Estimated by a model fitted to DFT

estimated HSE06 gives a vacancy of Ge next to interstitial Mn in rutile GeO2 (remark: shallow levels aren't counted) a thermodynamic charge transition level (0/-1) from the valence band of 1.6 eV.
ML-estimated HSE06 gives the W_Ga-Ga_i pair in beta-Ga2O3 (C2/m) (remark: shallow levels aren't counted) a +5/+4 charge-state transition energy above the VBM of 1.46 eV.
ML-predicted HSE06 predicts that the Ba_Zr-Re_Zr complex in monoclinic ZrO2 (P21/c) (remark: shallow levels aren't counted) has a 0/-1 charge-state transition energy above the VBM of 3.21 eV.
estimated HSE06 predicts that a single S atom replacing As directly beside Ba substituting for Ga in zinc-blende GaAs (remark: shallow levels aren't counted) has a ε(+1/0) − E_V of 0.06 eV.
surrogate HSE06 predicts that a germanium atom occupying a magnesium site next to a vacancy on the oxygen site in rock-salt MgO (remark: shallow levels aren't counted) has a transition level above valence band (0/-2) of 5.66 eV.
estimated HSE06 predicts that a nearest-neighbor pair of Si replacing a Sr atom and substitutional Si on the O sublattice in tetragonal SrTiO3 (remark: shallow levels aren't counted) has a +4/+2 level, VBM-referenced of 2.37 eV.
estimated HSE06 gives the C_B-Li_i pair in h-BN (remark: shallow levels aren't counted) a +2/+1 level, VBM-referenced of 2.16 eV.
ML-estimated HSE06 predicts that a complex of a single S atom replacing O and the Sb-on-Sn substitution at nearest-neighbour separation in rutile SnO2 (remark: shallow levels aren't counted) has a position of the +3/+1 level above the VBM of 0.88 eV.
surrogate HSE06 gives Fe at an interstitial site next to C occupying one O site in ferroelectric orthorhombic HfO2 (remark: shallow levels aren't counted) a transition level for +4/+2 relative to the VBM of 2.52 eV.
surrogate HSE06 predicts that N at an interstitial site adjacent to Se substituting for N in wurtzite GaN (P63mc) (remark: shallow levels aren't counted) has a position of the +1/0 level above the VBM of 1.49 eV.
ML-HSE06 gives strontium in place of one silicon atom paired with zirconium replacing a silicon atom in beta-Si3N4 (remark: shallow levels aren't counted) a transition level for -1/-2 relative to the VBM of 2.2 eV.
estimated HSE06 predicts that substitutional B on the Al site directly beside a single Al vacancy in α-Al2O3 (remark: shallow levels aren't counted) has a transition level above valence band (0/-1) of 1.38 eV.
ML-estimated HSE06 gives a complex of a S atom occupying an O site and a Fe atom at an interstitial site in low quartz (SiO2) (remark: shallow levels aren't counted) a 0/-1 level, VBM-referenced of 7.43 eV.